At the ML-r²SCAN with HSE06 band edges level, Ca replacing O in orthorhombic Sn3GeO8 in Immm (remark: further charges may be stable) shows a transition level above valence band (+1/0) of 2.67 eV.
At the ML-r²SCAN with HSE06 band edges level, F replacing O in orthorhombic scandium tin oxide (ScSnO4) in Cmmm (remark: further charges may be stable) shows a transition level above valence band (+1/0) of 1.74 eV.
At the ML-r²SCAN with HSE06 band edges level, a Sr antisite on the Mg site in orthorhombic strontium magnesium oxide (SrMgO2) in Cmcm (remark: further charges may be stable) shows a transition level above valence band (+1/0) of 0.94 eV.
At the ML-HSE06 level, C replacing N in triclinic SrWON2 in P1 (remark: further charges may be stable) shows a transition level above valence band (+1/0) of 0.05 eV.